Approximate values from a learned model for materials that may not exist (not calculations)

[ML-DFT-HSE06] glassy 89SiO₂-11MgO (mol%) (remark: a learned potential made the glass): predicted E_gap (incl. tail states) = 5.87 eV
[ML-DFT-r2SCAN] (102)-oriented CdZn₃PN₅ surface (P2₁): surface energy γ = 1.32 J/m2
[an ML model of a learned potential] amorphous As46La40Al14 oxynitride with 27% N: mass density = 5.10 g/cm³
[ML-DFT-r2SCAN] ScTaC₂O₈ (I-4m2): predicted band gap = 3.59 eV